Crystal & Symmetry & Case & Theory & Remark & Result \\
\hline
a-Si0.65Y0.18Ca0.17O0.94N0.53 & - & - & ML-r2SCAN with HSE06's shift & a learned potential made the glass; this method failed a lab check & estimated optical band gap Eg from the Tauc plot 4.93 eV \\
F-43m ZnTe(110) on I4/mmm Ba2ZnN2(001), fit 2 & - & - & ML-r2SCAN+rVV10 with HSE06 band edges & - & barrier height for holes going from ZnTe to Ba2ZnN2 -1.59 eV \\
trigonal BeLaGeH & #156 & - & ML-r2SCAN+rVV10 & - & incompressibility 88 GPa \\
Sc2ZnGa & Fm-3m & (110) surface & ML-r2SCAN & - & electron work function 3.94 eV \\
orthorhombic IrCu2O5 & #65 & - & ML-r2SCAN & - & estimated electronic band gap 0.00 eV \\
monoclinic Pd46Sn15Al3Sr2 & #12 & - & ML-r2SCAN & - & heat of formation -0.54 eV atom⁻¹ \\
triclinic Zn8Sc2Sr2O13 & #1 & - & ML-r2SCAN & - & direction-averaged phonon thermal conductivity of the isotopically pure crystal at room temperature from the Boltzmann transport equation with r2SCAN 2.98 W m-1 K-1 \\
triclinic C7H10KN3O3 & #2 & - & ML-r2SCAN+rVV10 & - & electron band mass 7.0 m0 \\
monoclinic Sc3TeS3 & #9 & - & ML-r2SCAN & - & heat of formation -1.97 eV atom⁻¹ \\
tetragonal Pd3NiSc2Ge4 & #115 & - & ML-r2SCAN & - & heat of formation -0.61 eV atom⁻¹ \\
orthorhombic BiRbF4 & #40 & - & ML-r2SCAN & - & hole effective mass 4.0 m0 \\
cubic W3SnO8 & #206 & Ni(W) defect & ML-DD-RSH-CAM & further charges may be stable & E(0/+) - E_VBM 0.57 eV \\
NaAgAl2S4 & Pc & (010) surface & ML-r2SCAN & - & γ_surf 0.49 J/m² \\
tetragonal CuEuTeF & #129 & (111)-oriented surface & ML-r2SCAN & - & γ_surf 0.44 J/m² \\
monolayer InSe on Hf(10-10) & - & - & ML-r2SCAN+rVV10 with HSE06 band edges & this method failed a lab check & Schottky barrier to the conduction band 0.99 eV \\
tetragonal FePt(100)/monoclinic NiPS3(001) & - & - & ML-r2SCAN+rVV10 & this method failed a lab check & work of separation W_sep 1.48 J/m² \\